compound & symmetry & method & remark & estimated E$_{gap}$ [eV] \\
\hline
rhombohedral Zn$_2$MnMoO$_6$ & R3 & ML-r²SCAN+U & - & 1.09 \\
triclinic Y$_{36}$WMo$_5$O$_{72}$ & P$\bar{1}$ & ML-r²SCAN0 & - & 4.78 \\
orthorhombic Y$_2$CrN$_3$ & Immm & ML-r2SCAN & - & 0.00 \\
hexagonal gadolinium monoxide & P6$_3$/m & ML-r2SCAN & - & 0.00 \\
ScSbSe2 & Pm & ML-r²SCAN+rVV10 & - & 0.00 \\
hexagonal HfBeMn & P6$_3$/mmc & ML-r2SCAN & - & 0.00 \\
K2InGaSn4 & P212121 & ML-r²SCAN+rVV10 & - & 0.62 \\
cubic Ti$_7$MoN$_8$ & Fm$\bar{3}$m & ML-r²SCAN+rVV10 & - & 0.00 \\
orthorhombic BiGeSe$_4$ & Pbcn & ML-r²SCAN+rVV10 & - & 1.24 \\
tetragonal NbZnAl$_2$ & P4/mmm & ML-r2SCAN & - & 0.00 \\
hexagonal TiHg$_2$ & P6/mmm & ML-r2SCAN & - & 0.00 \\
monoclinic Cu$_2$CoScO$_5$ & C2/m & ML-r²SCAN+U & - & 0.82 \\
trigonal Cs$_3$Pr(PO$_4$)$_2$ & P$\bar{3}$m1 & ML-r2SCAN & 4f levels left out & 5.35 \\
K9Li3Sb3P & P-1 & ML-r2SCAN & - & 1.10 \\
monoclinic Ga$_2$GeB$_2$O$_8$ & Cm & ML-r2SCAN & - & 3.94 \\
hexagonal Ti$_4$SnC$_2$Ag & P$\bar{6}$m2 & ML-r2SCAN & - & 0.00 \\
CaTi2NpN5 & Immm & ML-r2SCAN & - & 0.00 \\
rhombohedral Cs$_6$OTe & R$\bar{3}$m & ML-r²SCAN+rVV10 & - & 0.00 \\
orthorhombic Ta$_3$WTe$_2$S$_6$ & Imm2 & ML-r²SCAN+rVV10 & - & 0.00 \\
O16H11N5S2 & P312 & ML-r²SCAN+rVV10 & - & 3.69 \\
monoclinic Cu$_5$Al$_5$GeO$_{12}$ & P2/m & ML-r²SCAN+U & - & 2.35 \\
orthorhombic Sc$_4$BiSbN & Cmcm & ML-r2SCAN & - & 0.00 \\
monoclinic Eu$_7$CuTa$_{16}$O$_{48}$ & Pm & ML-r²SCANh & - & 1.05 \\
Rb2AgMnBr4S2 & I4/mmm & ML-r²SCAN+rVV10 & - & 0.00 \\
orthorhombic Sc$_{13}$Ge$_{16}$ & Cmcm & ML-r2SCAN & - & 0.00 \\
Tl2O3 & Fdd2 & ML-r²SCAN+rVV10 & - & 0.00 \\
trigonal RbLiPuCl$_6$ & P$\bar{3}$1c & ML-r²SCAN+rVV10 & - & 1.22 \\
monoclinic Ca$_{21}$Ag$_7$P$_7$PbO$_{43}$ & Pm & ML-r2SCAN & - & 2.12 \\
tetragonal Ni$_{12}$RuPt$_3$ & P4/mmm & ML-r2SCAN & - & 0.00 \\
rhombohedral BaFeSb$_6$P$_2$O$_{22}$ & R$\bar{3}$m & ML-r2SCAN & - & 0.17 \\
Rb2LiInP2 & Ibam & ML-r²SCAN+rVV10 & - & 1.66 \\
monoclinic Mo$_2$NiPd$_8$ & C2/m & ML-r2SCAN & - & 0.00 \\